Machine-learning estimates for known or invented materials (not first-principles results).

Zr3Pb2N2 (R-3m), (0001) surface / ML-r²SCAN / work function: 4.7 eV
TiNb3Fe2 (Cmmm) / ML-r²SCAN / enthalpy of formation: 0.0 eV atom⁻¹
Hf2Co2Ga (P4/mbm) / ML-r²SCAN / predicted energy gap: 0.0 eV
Sr0.5La0.5O1.25 glass / ML-HSE (remark: a learned potential made the glass) / predicted band gap including tail states: 4.1 eV
BiSc3O6 (C2/m) / ML-r²SCAN / low-frequency dielectric constant: 38
BaIr2B2 (I4/mmm) / ML-r²SCAN+rVV10 / predicted energy gap: 0.0 eV
Sb0.51S0.31Te0.18 glass / ML-r²SCAN+rVV10 (remark: a learned potential made the glass) / Young's modulus E: 23 GPa
Zn3Se4(10-11) surface (R-3) / ML-r²SCAN / surface energy σ: 0.3 J/m^2
amorphous Ge19Ga9S72 / ML-r²SCAN+D3 (remark: a learned potential made the glass) / energy of formation per atom: -0.3 eV atom⁻¹
RuO2/In2AsP(001) interface / ML-r²SCAN / interfacial energy: -1.6 J/m^2
SrN2O6(100) [Pa-3]/CuInS2(110) [I-42d] heterojunction / ML-r²SCAN+rVV10 with HSE06 band edges / valence band offset Ev(SrN2O6) − Ev(CuInS2): -4.1 eV
Sr2Rh4PdSb3 (P-4m2) / ML-r²SCAN / modulus of elasticity in shear: 30 GPa
Na2Ca3Mn8CrO15 (C2) / ML-r²SCAN+U / modulus of elasticity in shear: 67 GPa
CdAlSbS (R3m), Si atom occupying a Sb lattice site, in the growth that favours it most / ML-r²SCAN+rVV10 with HSE06 band edges (remark: further charges may be stable) / energy of defect formation with the Fermi level at the gap centre: 0.8 eV
Sb0.79Ba0.21 glass / ML-r²SCAN (remark: a learned potential made the glass) / ε(0): 30
Ir9Al6Si10 (Imm2), neutral Ir vacancy defect, Ir-rich / ML-r²SCAN / defect formation energy: 0.6 eV
Si channel with a Ti0.9Ta0.1O1.76N0.2 dielectric / ML-r²SCAN with hybrid band edges (remark: a learned potential made the glass; this method failed a lab check) / conduction band offset Ec(Ti0.9Ta0.1O1.76N0.2) − Ec(Si): 0.0 eV
Ti4Nb3 (I4/mmm), Nb–Ti antisite pair, charge: 0 / ML-r²SCAN / defect formation energy E_form of a closely spaced antisite pair: -0.1 eV
Sr2TaCr4Ga4Rh (P2/m), (120) surface / ML-r²SCAN / surface energy σ: 1.2 J/m^2
LaRu3CuTi(11-1) surface (P2/m) / an ML model of the study of adsorption in HSE06+D4 (starting from r²SCAN's structures) / E_ads(S) from HSE06+D4: -3.3 eV
SrMnPd12Rh5 (P63/mmc) / ML-r²SCAN / enthalpy of formation: -0.1 eV atom⁻¹
ordered AgGaSe0.5S1.5 (C2), As atom occupying a S lattice site / ML-DD-RSH-CAM (remark: further charges may be stable) / (-/0) defect level above the top of the valence band: 1.4 eV
monolayer SnSe2 on PtTe / ML-r²SCAN+rVV10 with HSE06 band edges (remark: this method failed a lab check) / ΦBn: 0.2 eV
Ba3Sb2 (R-3), neutral Sb vacancy, Sb-rich / ML-r²SCAN / defect formation energy: 3.4 eV